We used a machine-learned model to estimate what the named method would give for every value below; these are not calculations or measurements. Some random noise has been added.

The ML-estimated HSE value of the total neutral-cluster binding energy for a monovacancy with one Bi and three In substituted in its first shell in diamond cubic silicon is 6.48 eV.
For the binding energy (positive if they attract) (between neutral defects) for a pair made of Al replacing Ge and La replacing Ge in zinc-blende Si<sub>0.5</sub>Ge<sub>0.5</sub> (F-43m, compositionally ordered alloy), the ML-estimated HSE value is about 0.8 eV.
The short answer is that the ML-estimated HSE binding energy Eb for neutral defects (isolated defects minus complex) for S_Ge–Ru_i in diamond-cubic germanium is about 1.5 eV.
The ML-estimated HSE result for the total binding energy (neutral cluster relative to all its separate neutral parts, positive if bound) of the ZnAlV complex in silicon-I is about 3.2 eV.
ML-estimated HSE | the Ge3BiV cluster in Si (elemental silicon) | total binding energy (energy released on assembling the neutral cluster from isolated neutral defects) | about 3.7 eV
The value we adopt for the ML-estimated HSE neutral-interstitial binding energy of a dopant-vacancy complex of composition Mg3V in diamond cubic silicon with Na at an interstitial site attached is 2.07 eV.
The binding energy (positive if they attract) (between neutral defects) for C on Si's site next to interstitial Mo in diamond cubic Si (Fd-3m), according to ML-estimated HSE, is about -0.2 eV.
Estimated pair binding energy (neutral pair from neutral constituents, isolated defects minus complex) for the Se(Si)-Zn(i) associate in elemental silicon-I (ML-estimated HSE): about 0.6 eV.
